Machine-learning estimates, not calculations

{"compound": "Fm-3m Ni(100) on P2/c InTaO4(11-1)", "method": "ML-r2SCAN+rVV10", "remark": "this method failed a lab check: work of separation", "work of separation [J/m²]": 1.7}